monoclinic Mg(NH3)2Br2 [C2/m, no. 12] by ML-r2SCAN+U+rVV10 => hole effective mass mh* 2.01 m₀
rhombohedral LaMg2Ru9 [R-3m, no. 166] by ML-r2SCAN => heat of formation 0.03 eV/atom
SbO(AsO4) [P212121], C on Sb's site by ML-HSE06 (remark: further charges may be stable) => (0/-) defect level above the top of the valence band 1.83 eV
largely disordered Au3Ca on amorphous ZrO2 by ML-r2SCAN (remark: a learned potential made the glass) => W_sep (unrelaxed) 2.05 J m⁻²
hexagonal Rh3PdIn4 [P63/mmc, no. 194] by ML-r2SCAN => average linear thermal expansion coefficient at room temperature 11.7 ppm/K
monoclinic LuIn3Al8P12 [C2, no. 5], T = 300 K by ML-r2SCAN => isotopically pure κph 17.1 W/(m·K)
monoclinic Bi2Te2Se [P21/m, no. 11] by ML-HSEsol => heat of formation -0.23 eV/atom
Y3PSe3 [Cm], (010) surface by ML-r2SCAN+rVV10 => E_surf 0.99 J m⁻²